Read every value below as a machine-learned estimate of what the stated method would give, not as a calculation or measurement. Some random noise has been added.

Estimated r2SCAN segregation energy for a single Zn interstitial at the junction of amorphous Al2Hf2O7 and Si(001) (remark: an idealized interface; a learned potential made the glass): -1.3 eV.
Based on estimated r2SCAN, the interfacial dopant segregation energy for the Ru interstitial at the Ge(111) face beneath a layer of Nb (remark: an idealized interface) is estimated at -4.1 eV.
Question: For the Li_i defect located at the Ge(001)/NiSi2 boundary (remark: an idealized interface), what is the minimum segregation energy (interface minus semiconductor interior, at the most favourable site) in estimated r2SCAN? Answer: -0.8 eV.
Turning to an interface between amorphous Ta0.6Si0.4O2.3 and Si(001) containing an extra Fe atom between lattice sites (remark: an idealized interface; a learned potential made the glass), the estimated r2SCAN segregation energy (dopant energy at the best interface site minus that inside the semiconductor) amounts to about -0.21 eV.
The entry for a single Ag interstitial where VSi2 meets Ge(001) (remark: an idealized interface) records the estimated r2SCAN dopant segregation energy as about -2.4 eV.
The value we adopt for the estimated r2SCAN segregation energy (best interface site versus semiconductor bulk, negative values favour pile-up) of one C atom in place of a host Si atom at the junction of amorphous Y0.8Al0.2O1.5 and Si(001) (remark: an idealized interface; a learned potential made the glass) is -1.04 eV.
Note that the estimated r2SCAN interfacial segregation energy (energy at the preferred interface site, taking the semiconductor interior as zero) for interstitial Nb at an interface site in the LaGe/Si(001) stack (remark: an idealized interface) is -1.5 eV.
